Estimates from a network trained on simulations for possibly hypothetical materials:

When Fe2Mo2Te2O13 in P1 is calculated with ML-r2SCAN+U+rVV10, the magnetic energy difference ΔE = E_other − E_FM (lowest-energy other order) is -17 meV per magnetic atom.

When Co₂Te₂IBr in Pmm2, orthorhombic is calculated with ML-r2SCAN+rVV10, the magnetic energy difference ΔE = E_other − E_FM (lowest-energy other order) is -5 meV per magnetic atom.

We ran ML-r2SCAN+U on CrV₃O₆ in P1̄, triclinic and found that its magnetic energy difference ΔE = E_other − E_FM (lowest-energy other order) is -27 meV per magnetic atom.

We ran ML-r2SCAN+U+rVV10 on cobalt metaphosphate in P3̄1m, trigonal and found that its magnetic energy difference ΔE = E_other − E_FM (lowest-energy other order) is -5 meV per magnetic atom.